According to ML-r2SCAN+rVV10, Sr2B2S5 (P1) (at 300 K) has a median speed (heat carriers) of 2.20 km/s.
At the ML-DFT (r2SCAN) level, monoclinic CsHgAlF6 (#13) shows an electron density of states mass of 0.77 m_e.
According to ML-DFT (r2SCAN), LaScS2 (R-3m) has a rms Fermi velocity of 6.82 ×10⁵ m/s.
According to ML-DFT (r2SCAN), VFeSb6 (P4/mmm) has a highest plasma frequency of 1.75 eV.
According to ML-DFT (r2SCAN), cubic Mg2Cr2SnO7 (#227) has a cohesive energy of 5.25 eV/atom.
According to ML-r2SCAN+rVV10, monoclinic NiRhSe2 (#14) has a rms Fermi velocity of 2.35 ×10⁵ m/s.
According to ML-DFT (r2SCAN), tetragonal Zn6Cd3TeS13 (#119) has a predicted least direct gap of 0.98 eV.
At the ML-DFT (r2SCAN) level, Sc2Se2S (Cmcm) shows a highest phonon frequency of 366 cm-1.
At the ML-r2SCAN+U level, Lu2VMoO6 (C2/c) shows a predicted least direct gap slope with log volume of 1.11 eV.
According to ML-HSE06+SOC, the junction between In0.75Ga0.25As0.8125Sb0.1875 and InAs0.75Sb0.25 on InAs(110) has a predicted second layer's gap of 0.104 eV.
According to ML-r2SCAN shifted to the HSE06 gap, La3(TeO3)4F (P63mc) has a birefringence at 589 nm of 0.030.
At the ML-DFT (r2SCAN) level, NbO(PO4) (Pnma) shows a vibrational free energy (50 K) of 89.4 meV/atom.